* TcH28C22N3O4 in P-1, No. 2: ML-DFT (r2SCAN) r2SCAN-calculated gap in the absence of spin-orbit effects 2.05 eV
* MoCo5P in P4/mmm: ML-DFT (r2SCAN) magnetisation μ_0M 0.225 T
* CoRh3Pt2 in C2/m, No. 12: ML-DFT (r2SCAN) real permittivity ε′ at 633 nm -27.0
* ThOSe in P4/nmm, No. 129, nitrogen replacing selenium: ML-hybrid DFT (HSE06) (remark: further charges may be stable) (+1/0) level's depth below the conduction band minimum 1.26 eV
* MnTlGeF6 in C2, No. 5: ML-r2SCAN+U F_vib including zero-point energy at 100 K 39.1 meV/atom
* Ca15Hf3Mg4Sc2 in Pmmm, No. 47: ML-DFT (r2SCAN) visible light transmittance of a 10 nm film 44.7 %
* AgZn2InS4 in I-42m, Gd on In's site, in the growth that favours it most: ML-r2SCAN+rVV10 with HSE06 band edges (remark: further charges may be stable) E_form at the VBM (q = 0) 1.00 eV
* C15H9F3O2 in P2_1, No. 4: ML-hybrid DFT (HSE06) predicted energy gap including spin-orbit interaction 3.66 eV
* BaSeI4 in P2/m: ML-r2SCAN+rVV10 shifted to the HSE06 gap α_direct at λ = 589 nm 0.1 per μm
* Ba2BrCl3 in R-3m, No. 166: ML-r2SCAN with spin–orbit coupling linear spin-splitting coefficient of the conduction band 0.0000 eV Å
* Pd9GaGe2 in P4/mmm, No. 123: ML-DFT (r2SCAN) elastic modulus c33 219 GPa
* Ca7Ga9Co3Pd2W2 in I4mm, No. 107: ML-DFT (r2SCAN) cohesive energy including spin-orbit coupling 3.69 eV per atom